Rough figures, taken from calculations and perturbed at random

formula; case; functional; remark; depth of the +1/-1 level below the CBM [eV]
θ-Al2O3; V_O vacancy next to a H_i interstitial; approximate HSE06; the atom fills the vacancy; 0.97